We used a machine-learned model to estimate what the named method would give for every value below; these are not calculations or measurements. Some random noise has been added.

With ML-r2SCAN, the interfacial segregation energy for bismuth on a host lattice site located at the germanium(111)/Er$_5$Si$_3$ boundary (remark: an idealized interface) is about -2.29 eV.
The table lists the ML-r2SCAN segregation energy (minimum dopant energy over interface sites minus its energy within the semiconductor) for magnesium substituting for Si located at the SiGe(001)/Sc$_5$Si$_3$ (Mn5Si3 type) boundary (remark: an idealized interface) as about -2.5 eV.
In this work, the best-site segregation energy (interface minus semiconductor interior) for the boron-on-Si substitution at the buried interface of IrGe-covered silicon(111) (remark: an idealized interface) at the ML-r2SCAN level is 0.26 eV.
Based on ML-r2SCAN, the interface segregation energy (referenced to the dopant inside the semiconductor, negative if the best interface site attracts it) for a single sulfur atom replacing Si at the boundary between silicon(110) and a film of Zr$_5$Ge$_3$ (remark: an idealized interface) is estimated at about -3.49 eV.
Evaluating the interface segregation energy for the Nb_i defect at the interface of zirconium monogermanide (FeB type) on silicon(001) (remark: an idealized interface) with ML-r2SCAN gives -3.6 eV.
The value we adopt for the ML-r2SCAN minimum segregation energy (interface minus semiconductor interior, at the most favourable site) of an interstitial sulfur atom at the interface between palladium monosilicide and silicon(110) (remark: an idealized interface) is about -2.6 eV.
When one antimony atom in place of a host Si atom at the interface of calcium oxide on silicon(001) (remark: an idealized interface; a learned potential made the glass) is treated with ML-r2SCAN, the best-site segregation energy (interface minus semiconductor interior) is -0.62 eV.
